Q: What does ML-DFT-r2SCAN give for Zn$_4$Au$_2$Pd (Cmmm, No. 65)?
A: The magnetic moment per atom is 0.000 Bohr magnetons per atom.